Learned estimates of DFT results for real and hypothetical materials.

Calculations on O on P's site in AgAl3P2Se2 in P-4m2 (in the growth that favours it most) with ML-r2SCAN with HSE06 band edges (remark: further charges may be stable) yield a formation energy with Fermi level in mid gap of 2.96 eV.

Calculations on Mo on Cu's site in Cu2GeS3 in Cc (in the growth that favours it most) with ML-r2SCAN with HSE06 band edges (remark: further charges may be stable) yield a formation energy with Fermi level in mid gap of 3.42 eV.

Calculations on Cd_Al in AlP in F-43m (growth conditions most conducive to defect formation) with ML-r2SCAN with HSE06 band edges (remark: further charges may be stable) yield a formation energy with Fermi level in mid gap of 0.92 eV.

With ML-r2SCAN+rVV10 with HSE06 band edges, we obtain for Se_i in GdNaSe2 in R-3m (growth conditions most conducive to defect formation) (remark: further charges may be stable) a formation energy with Fermi level in mid gap of 1.78 eV.

With ML-r2SCAN+rVV10 with HSE06 band edges, we obtain for As_i in AsBa in P-62m (growth conditions most conducive to defect formation) (remark: further charges may be stable) a formation energy with Fermi level in mid gap of 1.20 eV.

Calculations on S vacancy in Ag2MgGa2S5 in P21 (in the growth that favours it most) with ML-r2SCAN with HSE06 band edges (remark: further charges may be stable) yield a formation energy with Fermi level in mid gap of 1.80 eV.

Calculations on In_Cd in ordered CdTe0.75Se0.25 in P-43m (growth conditions most conducive to defect formation) with ML-r2SCAN+rVV10 with HSE06 band edges (remark: further charges may be stable) yield a formation energy with Fermi level in mid gap of -0.18 eV.

With ML-r2SCAN+rVV10 with HSE06 band edges, we obtain for S vacancy in CS2 in I41/acd (in the growth that favours it most) (remark: further charges may be stable) a formation energy with Fermi level in mid gap of 1.25 eV.